Estimated by a model fitted to DFT

When Lu on C's site next to interstitial Fe in 4H-SiC is calculated with ML-HSE06, the binding energy in the neutral charge state is 1.41 eV.